crystal; space group; case; functional; remark; result
Zn0.5625Mg0.4375S0.375Te0.625/AlGaSb (50% Al) heterostructure (substrate: GaSb(001)); -; -; ML-HSE06 + spin-orbit coupling; this method failed a lab check; hole barrier from the first layer into the second -1.07 eV
monoclinic AlO2; P21/c; (100) facet; ML-r2SCAN+U+rVV10; -; ionization energy 7.11 eV
monoclinic ZnSiS3; P21/m; calculated at 300 K; ML-r2SCAN+rVV10; -; isotopically pure lattice thermal conductivity 6.1 W/(m K)
trigonal LiAmF4; P3; -; ML-r2SCAN, without spin-orbit coupling, over all directions; -; mean electron mass 34 m_e
In2Rh4O9; P321; temperature: 300; ML-r2SCAN meta-GGA; -; mean lattice thermal conductivity with one isotope of each element at 300 K by the Boltzmann equation in r2SCAN 14.1 W/(m K)
monoclinic Rb3AuTe; P21/m; -; ML-r2SCAN+rVV10; -; mean electron mass 0.54 m_e
amorphous 91.3SiO2-8.7Y2O3 (mol%); -; -; ML-r2SCAN+rVV10; a learned potential made the glass; formation energy -3.09 eV/atom
monoclinic Hg2Cd2MgSe5; C2; -; ML-r2SCAN+rVV10; -; estimated band gap 0.71 eV
monoclinic NdYO3; C2/c; -; ML-r2SCAN+rVV10; -; bulk modulus 136 GPa
bilayer V2AgS4; -; -; ML-r2SCAN+rVV10; this method failed a lab check; work of separation 0.438 J/m²
bilayer As2S3 (space group 2); -; -; ML-r2SCAN+rVV10; this method failed a lab check; work of separation 0.261 J/m²
monoclinic AgLiSi2Se5·2H2O; C2/c; -; ML-HSE06 hybrid DFT; -; electronic permittivity 4.15
F-43m InSb(110) on Cm AlGa3N4(010) [wurtzite (11-20)]; -; -; ML-r2SCAN+rVV10 with HSE06 band edges; -; valence offset (film less substrate) 1.94 eV
triclinic LiNb(PO4)F; P-1; -; ML-r2SCAN+U and HSE06; -; static permittivity 9.0
SiSb; Cmc21; -; ML-r2SCAN+rVV10; -; mean electron mass 0.34 m_e
Mg7Zn3Te10; P-6m2; -; ML-HSE06 hybrid DFT; -; estimated band gap 1.96 eV
Ge/ZnCdS (43.75% Zn) heterostructure (substrate: Hg0.4375Cd0.5625S(001)); -; -; ML-HSE06 + spin-orbit coupling; this method failed a lab check; hole barrier from the first layer into the second 1.84 eV
HgCd3Se4; Pmn21; F on Se's site; ML-r2SCAN+rVV10 with HSE06 band edges; further charges may be stable; transition level above valence band (0/-1) 1.15 eV
interface between Ca5Ag3 and Si(111); -; -; ML-r2SCAN with HSE06 band edges; this method failed a lab check; electron barrier 0.44 eV
amorphous Hf77B19Zr4; -; -; ML-r2SCAN meta-GGA; a learned potential made the glass; density 12.79 g/cm³
Ge2Sb2Se7; Cmcm; -; ML-r2SCAN+rVV10; -; estimated band gap 0.72 eV
trigonal KTa8B4Se8; P-3m1; -; ML-r2SCAN meta-GGA; -; bulk modulus 51.5 GPa
interface between NbTe2 and Si(001), with interfacial N; -; -; ML-r2SCAN with HSE06 band edges; this method failed a lab check; electron barrier 0.46 eV
tetragonal AgInSe2; I-42d; -; ML-r2SCAN meta-GGA; -; bulk modulus 51.1 GPa